README: all listed values are machine-learned estimates of what the stated method would give and should not be cited as calculations or measurements. Some random noise has been added.

Evaluating the best-site segregation energy (interface minus semiconductor interior) for beryllium occupying one Ge site placed at the Sn (white tin)-on-Ge(001) interface (remark: an idealized interface) with surrogate r²SCAN gives -0.4 eV.
When one sodium atom in an interstitial position at the boundary between Ge(111) and a film of TiAl (remark: an idealized interface) is treated with surrogate r²SCAN, the segregation energy per dopant atom is about -0.6 eV.
Question: For an interstitial lithium atom placed at the Tl-on-SiGe(110) interface (remark: an idealized interface), what is the segregation energy (dopant energy at the best interface site minus that inside the semiconductor) in surrogate r²SCAN? Answer: about -0.9 eV.
For substitutional sulfur on the Si site placed at the LaSe (relaxed from COD 1539378)-on-Si(111) interface (remark: an idealized interface), the segregation energy (energy change on moving the dopant from inside the semiconductor to its most stable interface site) at the surrogate r²SCAN level of theory is -2.9 eV.
In this work, the interface segregation energy (referenced to the dopant inside the semiconductor, negative if the best interface site attracts it) for zinc substituting for Si where NbIr (relaxed from COD 2310164) meets SiGe(001) (remark: an idealized interface) at the surrogate r²SCAN level is about -1.2 eV.
Surrogate r²SCAN | an interstitial nitrogen atom at the interface of Si(001) with an overlayer of a-In$_{0.8}$Nb$_{0.2}$O$_{1.7}$ (remark: an idealized interface; a learned potential made the glass) | segregation energy (best interface site versus semiconductor bulk, negative values favour pile-up) | about -1.6 eV
In the case of a single hydrogen interstitial where NbIr meets SiGe(001) (remark: an idealized interface), the segregation energy (negative when the best interface site is more stable than a site inside the semiconductor) from surrogate r²SCAN is -1.6 eV.
Our surrogate r²SCAN estimate of the segregation energy for the TaPd$_3$ (relaxed from COD 1523443)/Ge(111) heterointerface hosting gallium on the Ge sublattice (remark: an idealized interface) is -1.0 eV.
According to surrogate r²SCAN, the segregation energy for LaRh$_2$ on SiGe(001) with the lithium interstitial at the interface (remark: an idealized interface) equals -0.81 eV.
Based on surrogate r²SCAN, the dopant segregation energy (best interface site relative to the semiconductor interior, negative if the interface is preferred) for the boron-on-Si substitution in the interfacial region of RuZn$_3$ (relaxed from COD 7007706)/Si(001) (remark: an idealized interface) is estimated at about -1.2 eV.
When substitutional arsenic on the Si site at an interface site in the Ni$_3$Si/SiGe(001) stack (remark: an idealized interface) is treated with surrogate r²SCAN, the minimum segregation energy (interface minus semiconductor interior, at the most favourable site) is -1.0 eV.
For reference, the surrogate r²SCAN segregation energy per atom (most stable interface position minus a position inside the semiconductor) for the Li_i defect at the Ir$_2$Si/SiGe(001) interface (remark: an idealized interface) is -0.3 eV.
The value we adopt for the surrogate r²SCAN interfacial segregation energy of substitutional nitrogen on the Si site where Mo meets SiGe(110) (remark: an idealized interface) is about -2.6 eV.
The table lists the surrogate r²SCAN interface segregation energy for the Mo$_3$Ge/Ge(110) heterointerface hosting interstitial nickel (remark: an idealized interface) as about -1.88 eV.
This section concerns a single vanadium interstitial at the junction of NiAl and Ge(110) (remark: an idealized interface), whose bulk-to-interface segregation energy in surrogate r²SCAN is -3.1 eV.
